Neural-network predictions for known or invented materials (not first-principles results)

We ran ML-r2SCAN+rVV10 on C13H10BrNO (space group P-1, No. 2) and found that its shear modulus is 5.2 GPa.
We ran ML-r²SCAN on amorphous Sr0.74Sc0.26O1.13 (remark: a learned potential made the glass) and found that its static dielectric constant is 14.5.
When the GaP/amorphous Al0.5Zr0.5O1.5N0.17 interface is calculated with ML-r2SCAN with hybrid band edges (remark: a learned potential made the glass; this method failed a lab check), the electron barrier is 1.18 eV.
We ran ML-HSE on MoTaTe3I (space group Pmmn, No. 59) and found that its electronic permittivity is 12.7.
We ran ML-r²SCAN on Fe3Al on amorphous Al2O3 with 4.5 O/nm² between them (remark: a learned potential made the glass) and found that its unrelaxed work of separation is 2.47 J/m².
When a neutral Au vacancy in Sc8LaAu2 (space group C2/m) (Au-rich) is calculated with ML-r²SCAN, the formation energy is 3.28 eV.
We ran ML-r2SCAN+rVV10 on amorphous Nb0.28Sb0.18Te0.28S0.26 (remark: a learned potential made the glass) and found that its density is 5.42 g/cm³.
We ran ML-r2SCAN with hybrid band edges on the 4H-SiC/amorphous Nb0.7Ti0.3O2.35 interface (remark: a learned potential made the glass; this method failed a lab check) and found that its electron barrier is -0.22 eV.
When Sc3BaClO5 (space group R-3m, No. 166) is calculated with ML-r²SCAN, the electron effective mass is 1.14 electron masses.
We ran ML-r²SCAN on the (11-3) facet of AuTeO4 (space group P21/c, No. 14) and found that its work function is 6.56 eV.
We ran ML-HSEsol on Zn17Cd18MgSe36 (space group P-4m2, No. 115) and found that its predicted band gap is 1.83 eV.
When Ag(111) on Ca-ended orthorhombic perovskite-structured CaZrO3(010) is calculated with ML-r2SCAN+rVV10 (remark: this method failed a lab check), the work of separation is 0.78 J/m².
When ZnTlPO4 (space group P21, No. 4) is calculated with ML-r²SCAN, the electron effective mass is 0.91 electron masses.
When a P4132 Ta3Al2C(100) contact on F-43m BAs(110) is calculated with ML-r2SCAN+rVV10 with HSE06 band edges (remark: this method failed a lab check), the electron barrier is 1.34 eV.
When an As-site vacancy in ZnBa3As2O9 (space group P-3m1, No. 164) (in the growth that favours it most) is calculated with ML-r2SCAN with HSE06 band edges (remark: further charges may be stable), the formation energy with Fermi level in mid gap is 4.11 eV.
We ran ML-HSE06 with spin–orbit coupling on an InAs/CdS heterostructure on a (001) InP substrate (remark: this method failed a lab check) and found that its electron barrier from the first layer into the second is 0.28 eV.